Estimated by a model fitted to DFT

Crystal  Theory  Remark  Work of separation [J/m²]
tetragonal Ti4O5(100)/tetragonal ScVO4(100)  ML-estimated r2SCAN+rVV10  this method failed a lab check: work of separation  2.14